Estimates from a network trained on simulations (not calculations):

[ML-r²SCAN+rVV10] Cs3Te6Ru2Rh (space group P1): electron density-of-states effective mass = 2.33 mₑ
[ML-r2SCAN meta-GGA] SrBeGeO4 (space group Cm): electron density-of-states effective mass = 0.48 mₑ
[ML-r²SCAN+rVV10] C15H15FCuNb3 (space group Cmc21): electron density-of-states effective mass = 5.4 mₑ
[ML-r2SCAN meta-GGA] BiTiAsO5 (space group P-1): electron density-of-states effective mass = 2.40 mₑ
[ML-r²SCAN+rVV10] C5H13ClN2O2Mo (space group P21/m): electron density-of-states effective mass = 13.8 mₑ
[ML-r2SCAN meta-GGA] YAl2N3 (space group Cc): electron density-of-states effective mass = 0.75 mₑ
[ML-r²SCAN+rVV10] OsOCl2 (space group Immm): electron density-of-states effective mass = 3.4 mₑ
[ML-r2SCAN meta-GGA] KAg4F7 (space group P1): electron density-of-states effective mass = 11.1 mₑ
[ML-r²SCAN+rVV10] Cs2NaCr2CuS3 (space group Pca21): electron density-of-states effective mass = 2.66 mₑ
[ML-r²SCAN+rVV10] RbPdScO3 (space group Cmcm): electron density-of-states effective mass = 6.4 mₑ
[ML-r2SCAN meta-GGA] ZnCo4HgS8 (space group R-3m): electron density-of-states effective mass = 1.61 mₑ
[ML-r2SCAN meta-GGA] Rb4HCl3 (space group Pm-3m): electron density-of-states effective mass = 0.95 mₑ
[ML-r2SCAN meta-GGA] AgAlGe2O6 (space group C2/c): electron density-of-states effective mass = 0.44 mₑ
[ML-r2SCAN meta-GGA] YBeScSe4 (space group Imma): electron density-of-states effective mass = 0.38 mₑ
[ML-r²SCAN+rVV10] K8Ag4InAl3As8 (space group P222): electron density-of-states effective mass = 0.239 mₑ
[ML-r²SCAN+rVV10] LaAl3Te6 (space group P-62m): electron density-of-states effective mass = 1.05 mₑ
[ML-r²SCAN+U] Mn3NbO8 (space group Cc): electron density-of-states effective mass = 3.8 mₑ
[ML-r²SCAN+rVV10] FrLuTe2 (space group P63/mmc): electron density-of-states effective mass = 1.08 mₑ
[ML-r2SCAN meta-GGA] Fr3(HF)2(HSO4)(SO4) (space group I4/m): electron density-of-states effective mass = 0.46 mₑ
[ML-r2SCAN meta-GGA] Sr2Mg4TaZn2N7 (space group Cmc21): electron density-of-states effective mass = 0.37 mₑ
[ML-r²SCAN+U] Cs2Ag2KO4 (space group P-1): electron density-of-states effective mass = 8.0 mₑ
[ML-r²SCAN+U] FeZr2Ti3(PO4)6 (space group P1): electron density-of-states effective mass = 14.7 mₑ
[ML-r2SCAN meta-GGA] RbSF5 (space group Pnma): electron density-of-states effective mass = 5.6 mₑ
[ML-r²SCAN+rVV10] C4H14Cl5N2Al (space group Ibam): electron density-of-states effective mass = 0.92 mₑ